At the ML-PBEsol level, BaAu3Tl2 (space group P63/mmc) shows an estimated band gap of 0.00 eV.
According to ML-r2SCAN, amorphous Al75Sr25 oxide (remark: a learned potential made the glass) has a static dielectric constant of 9.3.
According to ML-r²SCAN, quasi-harmonic to first order, Cu3BeTa6Pr3Ge5 (space group F-43m) has a mean linear thermal expansion at 300 K by r2SCAN of 8.2 10⁻⁶/K.
At the ML-r²SCAN with hybrid band edges level, the a-Sc0.9Y0.1O1.5/MoS2 monolayer interface (remark: a learned potential made the glass; this method failed a lab check) shows an electron barrier of 2.93 eV.
At the ML-r²SCAN+rVV10 level, Re(0001) in contact with ScN(001) (rock salt type) (remark: this method failed a lab check) shows a work of separation of 2.05 J/m².
At the ML-r²SCAN+rVV10 with HSE06 band edges level, hafnium replacing arsenic (HfAs) in Al2InAs3 (space group Cc) (in the growth environment that most promotes this defect) (remark: further charges may be stable) shows a formation energy with Fermi level in mid gap of 3.47 eV.
According to ML-r²SCAN+rVV10, the (10-11) face of ReCdCl6 (space group R-3) has a surface energy of 0.32 J/m².
According to ML-r²SCAN+rVV10, RuAl(110) on PtSi(011) (MnP structure) (remark: this method failed a lab check) has a work of separation of 3.26 J/m².